Estimated by a model fitted to DFT

[ML-estimated r2SCAN+rVV10] hexagonal Sm (0001) on top of hexagonal Ti₃SiC₂ (0001): work of separation per unit area = 3.5 J/m^2
[ML-estimated r2SCAN+rVV10] Cu(111) on RuO2(101) (rutile structure) (remark: this method has passed no lab check, and failed one on pairs that react): interface separation energy = 1.9 J/m^2
[ML-estimated r2SCAN+rVV10] tetragonal Nb₂₁S₈ (100) on top of orthorhombic IrSi (101): work of separation per unit area = 3.6 J/m^2
[ML-estimated r2SCAN+rVV10] tetragonal HfO₂ (100) on top of cubic MgSe₂ (110): work of separation per unit area = 1.1 J/m^2
[ML-estimated r2SCAN+rVV10] orthorhombic CaAg (010) on top of cubic Ir (111): work of separation per unit area = 2.9 J/m^2
[ML-estimated r2SCAN+rVV10] Pm-3m PaIr3(100) on Cmcm YSi(111): work of separation per unit area = 4.3 J/m^2
[ML-estimated r2SCAN+rVV10] cubic CoCr₂O₄ (110) on top of orthorhombic LaYO₃ (001): work of separation per unit area = 2.6 J/m^2
[ML-estimated r2SCAN+rVV10] interface between Mg (0001) and PtSi (111) (remark: this method has passed no lab check, and failed one on pairs that react): interface separation energy = 2.2 J/m^2
[ML-estimated r2SCAN+rVV10] orthorhombic ThS₂ (100) on top of cubic SnF₃ (100): work of separation per unit area = 0.8 J/m^2
[ML-estimated r2SCAN+rVV10] cubic TaIr₃ (100) on top of monoclinic Ta₂O₅ (110) (remark: this method failed a lab check: work of separation): work of separation per unit area = 2.2 J/m^2
[ML-estimated r2SCAN+rVV10] cubic CuAu₃ (110) on top of orthorhombic Na₂PtO₂ (001) (remark: this method failed a lab check: work of separation): work of separation per unit area = 0.8 J/m^2
[ML-estimated r2SCAN+rVV10] hexagonal Mg (101̄0) on top of tetragonal BaTiO₃ (110) (remark: this method failed a lab check: work of separation): work of separation per unit area = 1.2 J/m^2
[ML-estimated r2SCAN+rVV10] trigonal TiTe₂ (0001) on top of cubic NbIr₃ (100): work of separation per unit area = 2 J/m^2
[ML-estimated r2SCAN+rVV10] TaN (101̄0) (P6̄m2) on top of cubic Cu₂O (110) (remark: this method failed a lab check: work of separation): work of separation per unit area = 1.3 J/m^2
[ML-estimated r2SCAN+rVV10] interface between Cd (0001) and Ta₂C (011̄1) (remark: this method has passed no lab check, and failed one on pairs that react): interface separation energy = 2 J/m^2
[ML-estimated r2SCAN+rVV10] tetragonal BaTiO₃ (100) on top of cubic AgBr (100): work of separation per unit area = 1 J/m^2
[ML-estimated r2SCAN+rVV10] cubic InTe (110) on top of cubic CaTe (100) (remark: this method failed a lab check: work of separation): work of separation per unit area = 0.4 J/m^2
[ML-estimated r2SCAN+rVV10] Pnma LaYO3(001) on Pnma SrGd2O4(001): work of separation per unit area = 1.5 J/m^2
[ML-estimated r2SCAN+rVV10] Fm-3m BaSe(100) on P-3m1 ZrS2(0001): work of separation per unit area = 0.4 J/m^2
[ML-estimated r2SCAN+rVV10] cubic LuPd (100) on top of cubic V (100): work of separation per unit area = 3.5 J/m^2
[ML-estimated r2SCAN+rVV10] monoclinic TaSb₂ (201̄) on top of cubic Rh (100): work of separation per unit area = 3.3 J/m^2
[ML-estimated r2SCAN+rVV10] hexagonal Pr (0001) on top of orthorhombic Cr₃C₂ (001): work of separation per unit area = 3.3 J/m^2
[ML-estimated r2SCAN+rVV10] Fm-3m Pd(111) on P4/nmm SnO(001) (remark: this method failed a lab check: work of separation): work of separation per unit area = 2.3 J/m^2
[ML-estimated r2SCAN+rVV10] tetragonal Y₂BiO₂ (001) on top of cubic PrPt₂ (111): work of separation per unit area = 2.5 J/m^2